A fitted model's guesses for known or invented materials (not simulated directly)

Within ML-r²SCAN+rVV10, Zn2GeTe4 (I-42m) is found to have a hole eff. mass of 0.49 m_e. triclinic NiMnAl2O6 (P-1) was studied in ML-r²SCAN+U, where its hole eff. mass equals 4.5 m_e. Within ML-r²SCAN+rVV10, orthorhombic Ag2CdSnBr6 (F222) is found to have a hole eff. mass of 1.05 m_e. Within ML-r²SCAN+rVV10, monoclinic Ca(O2)F2 (C2/m) is found to have a hole eff. mass of 14.9 m_e.